# Values estimated by a neural network for real and hypothetical materials

Compound  Space group  Case  Functional  Remark  Result
K4La3US8  R-3m  -  ML-hybrid DFT (HSE06)  -  predicted VBM–CBM gap 1.16 eV
Fm-3m SrF2(111) on I4/mmm Ca4Sb2O(001), fit 2  -  -  ML-r2SCAN+rVV10 with HSE06 band edges  -  valence band lineup (SrF2 measured from Ca4Sb2O) -6.45 eV
Zn3CoMo3CO15  P2/c  -  ML-DFT (r2SCAN)  -  high-frequency relative permittivity 4.51
terbium zirconium tin carbide (Tb4Zr7Sn4C8)  P4/mmm  (001) face  ML-DFT (r2SCAN)  -  WF 4.89 eV
Rb20Ti3Ge5NO5  Pm  -  ML-DFT (r2SCAN)  -  shear modulus 5.7 GPa
thallium tungsten iodide (Tl3W2I9)  P6_3/mmc  at 300 K  ML-r2SCAN+U+rVV10  -  k_L (no isotope scattering) 0.273 W/mK
strontium ruthenium hydride (Sr2RuH6)  Fm-3m  -  ML-hybrid DFT (HSE06)  -  predicted VBM–CBM gap 3.80 eV
molybdenum oxide (MoO3)  P2_1/m  substitutional gallium on the molybdenum site  ML-r2SCAN+rVV10 with HSE06 band edges  further charges may be stable  (0/-) acceptor level above the valence band 2.21 eV
cubic ZrC(100) on chalcopyrite MgGeP2(110)  -  -  ML-r2SCAN+rVV10 with HSE06 band edges  this method failed a lab check  n-type barrier height 1.01 eV
Ba6Mg2Sc2Co5O20  P-1  -  ML-r2SCAN+U  -  predicted VBM–CBM gap 0.93 eV
intermetallic AcCo2Pt2  P4/nmm  -  ML-DFT (r2SCAN)  -  predicted VBM–CBM gap 0.00 eV
Hg2Sb2Se7  C2/c  -  ML-DFT (r2SCAN)  -  predicted VBM–CBM gap 1.07 eV
platinum ruthenium antimonide (PtRu2Sb)  I4/mmm  -  ML-DFT (r2SCAN)  -  predicted VBM–CBM gap 0.00 eV
non-crystalline Se-Ge-S-As-Si (24 at.% Ge, 23 at.% S, 14 at.% As and 10 at.% Si, balance Se)  -  -  ML-r2SCAN+D3  a learned potential made the glass  predicted bandgap without tail states 1.74 eV
non-crystalline Al-Si-Sc-O (cation ratio Al:Si:Sc = 53:32:15)  -  -  ML-DFT (r2SCAN)  a learned potential made the glass  formation energy -3.13 eV/atom
amorphous Ta45Si32Sc12Mg11 oxide  -  -  ML-DFT (r2SCAN)  a learned potential made the glass  formation energy -3.02 eV/atom
ScRh/6H-SiC(000-1) Schottky contact  -  -  ML-r2SCAN with HSE06 band edges  this method failed a lab check  n-type barrier height 1.58 eV
CaGa2O(BO3)2  R-3c  calcium diffusion via vacancies, ion charge: 2, path: the easiest  ML-HSE06 on a learned potential's paths  -  migration energy barrier 3.38 eV
GdU2Se  P4/nmm  (102) surface  an ML model of the study of adsorption in HSE06 (starting from r2SCAN's structures)  -  hydrogen adsorption energy calculated with the HSE06 hybrid functional -0.83 eV
non-crystalline In-Pb-O (cation ratio In:Pb = 62:38)  -  -  ML-DFT (r2SCAN)  a learned potential made the glass  low-frequency dielectric constant 18.0
ordered Ba0.4Sr0.6CaAsF  C2/c  -  ML-r2SCAN and HSE06  -  high-frequency relative permittivity 5.59
Cu3CaMg2Si4O14  P21  at 300 K  ML-DFT (r2SCAN)  -  k_L (no isotope scattering) 2.97 W/mK
intermetallic AgCdIn2  P4/mmm  -  ML-DFT (r2SCAN)  -  compression modulus 56 GPa
Ho4CSe3  Cmmm  -  ML-DFT (r2SCAN)  -  shear modulus 62 GPa
Rb3K3ZnF8  R-3m  -  ML-hybrid DFT (HSE06)  -  predicted VBM–CBM gap 6.73 eV
film of cubic NaBr(100) on half-Heusler LiAlSi(110)  -  -  ML-r2SCAN+rVV10 with HSE06 band edges  -  valence band lineup (NaBr measured from LiAlSi) -3.89 eV
SrMn4Si5O15(100) surface  P-1  from the bulk band edges  ML-r2SCAN+U  -  ionisation energy 5.68 eV
amorphous SiO2/HfO2 stack with an oxide layer whose cations are 75% vanadium and 25% gallium  -  -  ML-DFT (r2SCAN)  a learned potential made the glass; this method failed a lab check; the HfO2 is largely crystalline  change in threshold voltage -0.105 V
crystalline Ta3NbC4 gate electrode on a-Al2O3, with 4.5 interfacial O atoms per nm²  -  -  ML-DFT (r2SCAN)  a learned potential made the glass; this method failed a lab check  EWF 4.15 eV
europium copper tin oxide (Eu2CuSnO6)  C2/m  -  ML-r2SCAN+U  -  m_h* 3.4 m_e
Sr6SeS5  C2/m  Br on Se's site  ML-hybrid DFT (HSE06)  further charges may be stable  (+/0) donor level above the valence band 3.36 eV
lanthanum copper aluminum silicide (LaCuAl2Si)  I4mm  -  ML-DFT (r2SCAN)  -  average linear thermal expansion coefficient at 300 K 11.8 ×10⁻⁶ K⁻¹